Approximate values from a learned model for possibly hypothetical materials (not first-principles results):

glassy Si70Bi23In7 / ML-r2SCAN meta-GGA (remark: a learned potential made the glass) / static dielectric constant 20.5
glassy Hf0.58Zr0.31Si0.11O0.86N0.76 / ML-r2SCAN meta-GGA (remark: a learned potential made the glass) / static dielectric constant 24.1
glassy Hf0.86Zr0.14O1.15N0.57 / ML-r2SCAN meta-GGA (remark: a learned potential made the glass) / static dielectric constant 24.1
glassy HfO2-B2O3-GeO2 (molar ratio 81.5:8.7:9.8) / ML-r2SCAN meta-GGA (remark: a learned potential made the glass) / static dielectric constant 15.5
glassy HfO2-SrO-Sc2O3 (molar ratio 67.7:28.1:4.2) / ML-r2SCAN meta-GGA (remark: a learned potential made the glass) / static dielectric constant 16.7
amorphous Zn55In41Ga4 oxide / ML-r2SCAN meta-GGA (remark: a learned potential made the glass) / static dielectric constant 14.2
glassy SiO2-WO3 (molar ratio 76:24) / ML-r2SCAN meta-GGA (remark: a learned potential made the glass) / static dielectric constant 4.98
glassy Ta2O5-SiO2 (molar ratio 75.4:24.6) / ML-r2SCAN meta-GGA (remark: a learned potential made the glass) / static dielectric constant 15.6
amorphous Se66Al22Ge12 oxide / ML-r2SCAN meta-GGA (remark: a learned potential made the glass) / static dielectric constant 7.40
glassy Al2O3-HfO2-Ta2O5-SiO2 (molar ratio 26.4:36.1:12.5:25) / ML-r2SCAN meta-GGA (remark: a learned potential made the glass) / static dielectric constant 11.1
glassy Se93Te4Sb3 / ML-r2SCAN meta-GGA (remark: a learned potential made the glass) / static dielectric constant 9.9
glassy TiO2-La2O3-Nb2O5 (molar ratio 63.9:26.5:9.5) / ML-r2SCAN meta-GGA (remark: a learned potential made the glass) / static dielectric constant 25.5